Surrogate-model predictions

compound, symmetry, case, theory, result
diamond (C), -, substitutional sulfur next to substitutional selenium, surrogate HSE06 hybrid DFT, association energy (energy cost of separating the pair) for S_C[0] + Se_C[0] → (S_C-Se_C)[0] 2.41 eV
hexagonal La2O3, P-3m1, Te on O's site next to Zr on La's site, surrogate HSE06 hybrid DFT, association energy (energy cost of separating the pair) for neutral pair from neutral constituents 0.91 eV